Rough figures, taken from calculations and perturbed at random.

If approximate r2SCAN+rVV10 is used for 1L-BiOI contacted by Ag (110), the resulting ideal work of separation (unrelaxed) is 1.21 J m-2.
This section concerns CuIr on amorphous ZrO2 (remark: a learned potential made the glass), whose work of separation W_sep without relaxation in approximate r2SCAN is 1.9 J m-2.
If you need the ideal work of separation (unrelaxed) for monolayer SnSe on TiSe2, approximate r2SCAN+rVV10 gives 0.5 J m-2.
The table lists the approximate r2SCAN+rVV10 ideal work of separation (unrelaxed) for monolayer WSe2 on HfSiS as 0.72 J m-2.
Approximate r2SCAN+rVV10 predicts the ideal work of separation (unrelaxed) for 1L-GaTe contacted by PtTe2 to be about 0.44 J m-2.
When crystalline HfNbC2/a-ZrO2, with 4.5 O/nm² at the interface (remark: a learned potential made the glass) is treated with approximate r2SCAN, the work of separation W_sep without relaxation is about 3.79 J m-2.
Density functional theory with approximate r2SCAN puts the work of separation W_sep without relaxation for Zr3Pt/a-HfO2 (remark: a learned potential made the glass) at 3.68 J m-2.
Approximate r2SCAN work of separation W_sep without relaxation for crystalline MoC/a-HfO2 (remark: a learned potential made the glass): 1.7 J m-2.
Next is 1L-SnS contacted by NiAl (110), where approximate r2SCAN+rVV10 puts the ideal work of separation (unrelaxed) at 1.2 J m-2.
The ideal work of separation (unrelaxed) that approximate r2SCAN+rVV10 assigns to 1L-phosphorene contacted by RuAl (110) (remark: the sheet didn't stay whole) is about 3.48 J m-2.
The approximate r2SCAN data give the work of separation W_sep without relaxation for crystalline HfAlC2/a-HfO2, with 2 O/nm² at the interface (remark: a learned potential made the glass) as 4.12 J m-2.
